Surrogate-model predictions

When Pna21 BiInO3(110) on I4/mmm Cs2HgO2(110) is calculated with surrogate r2SCAN+rVV10, the work of separation is 0.67 J/m². We ran surrogate r2SCAN+rVV10 on a P6<sub>3</sub>/mmc Zn(0001)/I-42m Cu<sub>2</sub>ZnGeSe<sub>4</sub>(101) stack (remark: this method failed a lab check: work of separation) and found that its work of separation is 0.99 J/m². When a R32 Ni<sub>3</sub>Se<sub>2</sub>(01-12)/P4/mmm FePd(101) stack is calculated with surrogate r2SCAN+rVV10, the work of separation is 1.77 J/m². When an I4/mmm Hf<sub>3</sub>Te<sub>2</sub>(001)/Fm-3m ThP(100) stack is calculated with surrogate r2SCAN+rVV10, the work of separation is 0.68 J/m². We ran surrogate r2SCAN+rVV10 on a Cmce KO(111)/Fm-3m Li<sub>3</sub>Sb(111) stack and found that its work of separation is 0.81 J/m². When F-43m GaAs(100) on R-3m NaInS2(10-14) is calculated with surrogate r2SCAN+rVV10, the work of separation is 0.71 J/m². We ran surrogate r2SCAN+rVV10 on a Fm-3m NdTe(100)/Pnnm CuSe<sub>2</sub>(101) stack and found that its work of separation is 1.47 J/m². When a P4/nmm CuMnAs(001)/Ibam Ti<sub>6</sub>Ge<sub>5</sub>(010) stack is calculated with surrogate r2SCAN+rVV10, the work of separation is 3.02 J/m². When an I4/mmm MoSi<sub>2</sub>(001)/Cmcm CaTi<sub>2</sub>O<sub>4</sub>(010) stack is calculated with surrogate r2SCAN+rVV10, the work of separation is 2.7 J/m². We ran surrogate r2SCAN+rVV10 on a P4/mmm TiAlN<sub>2</sub>(001) [rock salt (100)]/P2<sub>1</sub>/c MoO<sub>2</sub>(10-1) stack and found that its work of separation is 2.67 J/m². We ran surrogate r2SCAN+rVV10 on an Im-3m V(110)/Pn-3m Ag<sub>2</sub>O(100) stack (remark: this method failed a lab check: work of separation) and found that its work of separation is 5.56 J/m². When P63/mmc NiAs(10-11) on Pm-3m LuPd(110) is calculated with surrogate r2SCAN+rVV10, the work of separation is 2.84 J/m². When a P-6m2 MoP(10-11)/Fd-3m Si(110) stack is calculated with surrogate r2SCAN+rVV10 (remark: this method failed a lab check: work of separation), the work of separation is 2.99 J/m². We ran surrogate r2SCAN+rVV10 on P4/mmm PdHg(110) on Immm Nb3B4(001) and found that its work of separation is 3.06 J/m². We ran surrogate r2SCAN+rVV10 on a P4/mmm TiAl(101)/Fm-3m Rb<sub>2</sub>Se(110) stack (remark: this method failed a lab check: work of separation) and found that its work of separation is 0.81 J/m². When the interface between TiN(001) and Ta<sub>2</sub>O<sub>5</sub>(111) is calculated with surrogate r2SCAN+rVV10 (remark: this method failed a lab check: a work of adhesion's change between two substrates), the work of separation is 1.1 J/m². We ran surrogate r2SCAN+rVV10 on I4/mmm WSi2(101) on P63/mmc Mg(10-11) and found that its work of separation is 2.18 J/m². When a Ccce AuSn<sub>4</sub>(110)/P4/mmm NbRu(110) stack is calculated with surrogate r2SCAN+rVV10, the work of separation is 2.71 J/m². We ran surrogate r2SCAN+rVV10 on a Fm-3m NiSi<sub>2</sub>(110)/R-3m As(0001) stack and found that its work of separation is 0.54 J/m². We ran surrogate r2SCAN+rVV10 on an I4/mmm NbPd<sub>3</sub>(112)/R-3c AlF<sub>3</sub>(0001) stack (remark: this method failed a lab check: work of separation) and found that its work of separation is 1.08 J/m². When a Cmcm TaB(111)/I4/mmm Gd<sub>2</sub>BiO<sub>2</sub>(101) stack is calculated with surrogate r2SCAN+rVV10, the work of separation is 2.03 J/m². We ran surrogate r2SCAN+rVV10 on Fm-3m SrO(100) on P4/nmm WO3(001) and found that its work of separation is 0.48 J/m². When the interface between Ga(010) and SnO2-terminated BaSnO<sub>3</sub>(001) is calculated with surrogate r2SCAN+rVV10 (remark: this method failed a lab check: a work of adhesion's change between two substrates), the work of separation is 1.63 J/m². When Pm-3m LuPd(111) on Pm-3m TmIn3(111) is calculated with surrogate r2SCAN+rVV10, the work of separation is 2.3 J/m². When P4/mmm PdHg(101) on P4/mmm BaNb7O9(001) is calculated with surrogate r2SCAN+rVV10, the work of separation is 1.07 J/m². We ran surrogate r2SCAN+rVV10 on C2/m Ga2O3(100) on I4/mcm KN3(001) and found that its work of separation is 0.4 J/m². When a P-31c Ti<sub>6</sub>O(10-10)/Fm-3m ScB<sub>12</sub>(111) stack is calculated with surrogate r2SCAN+rVV10, the work of separation is 7.23 J/m². We ran surrogate r2SCAN+rVV10 on a Pmn2<sub>1</sub> Ag<sub>3</sub>PSe<sub>4</sub>(010)/F-43m AlAs(111)A stack and found that its work of separation is 0.96 J/m². When a P2<sub>1</sub>/m Nb<sub>2</sub>Se<sub>3</sub>(10-1)/P6/mmm YGa<sub>2</sub>(0001) stack is calculated with surrogate r2SCAN+rVV10, the work of separation is 2.04 J/m². We ran surrogate r2SCAN+rVV10 on a F-43m GaSb(111)A/R-3m Ca<sub>2</sub>PI(0001) stack and found that its work of separation is 0.51 J/m². When Cmc21 Sr2Nb2O7(010) on R-3m NaHF2(01-12) is calculated with surrogate r2SCAN+rVV10, the work of separation is 0.55 J/m². We ran surrogate r2SCAN+rVV10 on the interface between Ga(010) and Nb-terminated Nb<sub>2</sub>AlC(0001) (remark: this method has passed no lab check, and failed one on pairs that react) and found that its work of separation is 3.92 J/m².